Surrogate-model predictions (not simulated directly).

Compound, Symmetry, Case, Functional, Remark, Result
Mg2SnS4, P2/m, (100) surface, ML-r2SCAN+rVV10, -, E_vac − E_VBM 6.48 eV
KLaTe₂, "R3̄m, rhombohedral", Sb substitutional on Te, ML-HSE06 hybrid DFT, further charges may be stable, E(0/-1) - E_VBM 0.85 eV